Machine-learning estimates, not calculations

MoN(0001)–Co(0001) interface | ML-estimated r2SCAN+rVV10 (remark: this method has passed no lab check, and failed one on pairs that react) | ideal work of separation (W_sep): 3.57 J m⁻²